{"compound": "FeCoPt₂(110)", "space_group": "P4/mmm, No. 123", "method": "ML-r2SCAN", "ΔE_N* (r2SCAN) [eV]": 0.07}
{"compound": "Ir(111) on Ga2O3(100) (β-gallia structure)", "method": "ML-r2SCAN+rVV10", "remark": "this method failed a lab check", "W_sep [J/m2]": 0.92}
{"compound": "Ta₉Mn₂Ni₅As₄", "space_group": "P1, No. 1", "method": "ML-r2SCAN", "bare plasma frequency ω_pl [eV]": 1.52}
{"compound": "CaZn₇Pd₅Au₈", "space_group": "P4/mbm, No. 127", "method": "ML-r2SCAN", "bulk modulus B [GPa]": 132}